Q: What does ML-HSE06 hybrid DFT give for TaCrSnF10 (tantalum chromium tin fluoride) (R-3m, no. 166)?
A: The clamped-ion dielectric permittivity ε(∞) is 2.50.

Q: What does ML-r2SCAN+rVV10 with HSE06 band edges give for a hexagonal LaCu2(10-10)/tetragonal CuGaS2(110) stack (remark: this method failed a lab check)?
A: The Φ_Bn is 0.89 eV.

Task: estimate the ML-r2SCAN+rVV10 with HSE06 band edges result for P-62m TaN(11-20) on P4/nmm LaOCl(001) (remark: this method failed a lab check).
Answer: Φ_Bn 3.29 eV

Q: What does ML-r2SCAN+rVV10 give for cubic Nb(100) on an orthorhombic AlInN2(100) [wurtzite (11-20)] substrate (remark: this method failed a lab check)?
A: The W_sep is 3.26 J/m2.

Task: estimate the ML-r2SCAN with HSE06 band edges result for a gallium-on-germanium antisite defect (Ga(Ge)) in CaGa2Ge2O8 (P21/c, no. 14) (at the allowed chemical potentials that minimize its formation energy) (remark: further charges may be stable).
Answer: midgap formation energy 1.31 eV

Task: estimate the ML-HSE06 hybrid DFT result for PaOsPO (P4/nmm, no. 129).
Answer: estimated VBM–CBM gap 0.00 eV

Task: estimate the ML-r2SCAN meta-GGA result for KNaSr2Ti2Ta2N8 (Pm, no. 6).
Answer: r2SCAN-calculated ε_inf 6.58

Task: estimate the ML-r2SCAN meta-GGA result for the (111) surface of Ni2VSn intermetallic (Fm-3m, no. 225).
Answer: work function 4.58 eV